{"compound": "WMoOs2", "space_group": "Pmm2", "method": "ML-r2SCAN meta-GGA", "minimum plasma frequency [eV]": 6.1}
{"compound": "Ba8Fe7GaSi4O28", "space_group": "P1", "method": "ML-r2SCAN+U", "maximum on-site magnetic moment [μ_B]": 3.8}